ML estimates for possibly hypothetical materials

With ML-r²SCAN+rVV10, we obtain for an iron(110) contact to 1L tin monosulfide a work of separation without relaxation of 3.09 J/m².
Calculations on a cobalt disilicide (111) contact to 1L gallium(II) sulfide with ML-r²SCAN+rVV10 yield a work of separation without relaxation of 0.30 J/m².
With ML-r²SCAN+rVV10, we obtain for a zirconium(0001) contact to 1L platinum ditelluride a work of separation without relaxation of 2.17 J/m².
Calculations on monolayer PdSe2 on TiTe2 with ML-r²SCAN+rVV10 yield a work of separation without relaxation of 0.27 J/m².
With ML-r²SCAN+rVV10, we obtain for monolayer PdSe2 on TiN(110) a work of separation without relaxation of 2.72 J/m².
With ML-r²SCAN+rVV10, we obtain for monolayer ZrS2 on Bi(0001) a work of separation without relaxation of 0.35 J/m².
With ML-r²SCAN+rVV10, we obtain for a molybdenum(100) contact to 1L antimony telluride a work of separation without relaxation of 4.07 J/m².
With ML-r²SCAN+rVV10, we obtain for a zirconium carbide (100) contact to 1L bismuth telluride a work of separation without relaxation of 0.51 J/m².
Calculations on a gold(111) contact to 1L zirconium triselenide with ML-r²SCAN+rVV10 yield a work of separation without relaxation of 0.87 J/m².
Calculations on a tungsten(111) contact to 1L gallium telluride with ML-r²SCAN+rVV10 yield a work of separation without relaxation of 3.29 J/m².
Calculations on monolayer PbI2 on ZrSiS with ML-r²SCAN+rVV10 yield a work of separation without relaxation of 0.23 J/m².
With ML-r²SCAN+rVV10, we obtain for a tantalum nitride (110) contact to 1L tin monosulfide a work of separation without relaxation of 3.93 J/m².